| crystal | symmetry | case | theory | remark | result |
|---|---|---|---|---|---|
| Ni$_2$Sn$_4$S$_5$O$_5$ | P$\bar{3}$m1 | - | ML-HSE06 | - | predicted band gap 1.91 eV |
| Cu$_2$CdSiSe$_4$ | I$\bar{4}$2m | - | ML-r²SCAN | - | electron effective mass 0.117 m_e |
| junction between Ge and SiGe (Ge fraction 0.5) on a (001) Si$_{0.75}$Ge$_{0.25}$ substrate | - | - | ML-HSE06 + SOC | this method failed a lab check | electron barrier from the first layer into the second -0.21 eV |
| YB$_2$C$_2$ | P4/mbm | (201) surface plane | ML-GGA-PBEsol | - | work function 2.90 eV |
| glassy Zr-Al-Sn-O (cation ratio Zr:Al:Sn = 55:35:10) | - | - | ML-r2SCAN+rVV10 | a learned potential made the glass | density 4.96 g/cm³ |
| LuHO (lutetium oxyhydride) | Pnma | - | ML-HSE06 | - | predicted band gap 4.30 eV |
| melt-quenched amorphous lanthanum-tantalum (71 at.% La and 29 at.% Ta) | - | - | ML-r2SCAN+rVV10 | a learned potential made the glass | density 8.02 g/cm³ |
| Ca$_4$ZnO$_5$ | I4 | Ca$_{\mathrm{Zn}}$ | ML-HSE06 | further charges may be stable | transition level above valence band (0/-1) 4.77 eV |